Na5SiO3N in P21/m, (20-1) surface, from the bulk band edges; ML-r²SCAN+rVV10; ionisation energy 2.68 eV
monoclinic SrLaMgSbO6 in P21; ML-r²SCAN; shear modulus of elasticity 81 GPa
BeHgGe2P4 in I-4; ML-r²SCAN+rVV10; average lattice thermal conductivity κL at 300 K without isotope scattering (Boltzmann transport equation, r2SCAN) 12.0 W/(m K)
hexagonal Sr2Pd3 in P63/mmc; ML-r²SCAN; E_f -0.58 eV/atom
amorphous Ta–As–S (11 at.% Ta, 28 at.% As and 61 at.% S); ML-r²SCAN+rVV10 (remark: a learned potential made the glass); energy of formation -0.28 eV/atom
P4/mbm RbAlF4(001) on R-3m GeSb2Te4(0001); ML-r²SCAN+rVV10 (remark: this method failed a lab check); work of separation W_sep 0.15 J/m²
CaSr/HfO2; ML-r²SCAN (remark: a learned potential made the glass); W_sep (unrelaxed) 2.59 J/m²
amorphous W-Hf-Si-O-N (cation ratio W:Hf:Si = 49:37:14, N/(N+O) = 0.64); ML-r²SCAN+rVV10 (remark: a learned potential made the glass); energy of formation -1.71 eV/atom
hexagonal K3LaGe2O7 in P63/mmc, (10-10) facet; an ML model of the study of adsorption in HSE06 (starting from r²SCAN's structures); E_ads(H) from HSE06 0.19 eV
InAlP (37.5% In)–InGaAs (56.25% In) heterointerface grown on InP(001); ML-HSE06 + SOC (remark: this method failed a lab check); ΔEc (second layer relative to the first layer) -0.56 eV
CoCr/ZrO2; ML-r²SCAN (remark: a learned potential made the glass); W_sep (unrelaxed) 2.64 J/m²
monoclinic Ti6Nb2Bi in P21/m, (010) facet; ML-r²SCAN; workfunction 4.14 eV
monolayer MoSi2N4 on PdBi2; ML-r²SCAN+rVV10 with HSE06 band edges (remark: this method failed a lab check); Schottky barrier to the conduction band 0.16 eV
trigonal CaHf2Fe2Si14Pt4 in P3m1; ML-r²SCAN; shear modulus of elasticity 74 GPa
LuScTa2O8 in P2, temperature: 300; ML-r²SCAN; average lattice thermal conductivity κL at 300 K without isotope scattering (Boltzmann transport equation, r2SCAN) 5.6 W/(m K)
Ba2RhO4 in I41/acd; ML-r²SCAN; ħω_p 2.27 eV